A fitted model's guesses for materials that may not exist

MgNiTe (space group F-43m), (100) surface | ML-r²SCAN+rVV10 | work function 3.80 eV
interface of ZnTe0.875S0.125 with Al0.375Ga0.625As0.625Sb0.375, strained to GaP0.125Sb0.875 (001) | ML-HSE06 + spin-orbit coupling (remark: this method failed a lab check) | electron barrier from the first layer into the second -0.53 eV
In0.375Al0.625As0.9375Sb0.0625/GaAs on In0.25Ga0.75As(001) | ML-HSE06 + spin-orbit coupling (remark: this method failed a lab check) | hole barrier from the first layer into the second -0.22 eV
Nd5As2O10F (space group C2/m) | ML-r2SCAN meta-GGA | static dielectric constant 17.6
amorphous Ca69Y18Si9La4 oxide | ML-r2SCAN meta-GGA (remark: a learned potential made the glass) | static dielectric constant 14.5
amorphous GeO2-Al2O3-Y2O3-Nb2O5 (molar ratio 60.1:19.6:11.9:8.4) | ML-r²SCAN with HSE06's shift (remark: a learned potential made the glass; this method failed a lab check) | predicted Tauc gap 4.77 eV
Mn2MgAg3Au4 (space group P-4m2) | ML-r²SCAN+rVV10 | shear modulus 30.8 GPa
CsLi2As (space group Pmmn) | ML-HSE06 hybrid DFT | predicted band gap 1.30 eV
Ni(O2)F (space group C2221) | ML-r²SCAN+U (remark: without LO-TO splitting) | highest zone-center phonon frequency 1176 cm-1
V5S4 (space group I4/m), S migration by the vacancy mechanism, path: the easiest | ML-r²SCAN on a learned potential's paths | migration barrier 2.05 eV
Ti2ZrS6 (space group C2/m) | ML-r²SCAN+rVV10 (remark: without LO-TO splitting) | highest zone-center phonon frequency 367 cm-1
amorphous Ga2O3-ZnO (molar ratio 86.9:13.1) | ML-r²SCAN+rVV10 (remark: a learned potential made the glass) | formation energy -1.98 eV/atom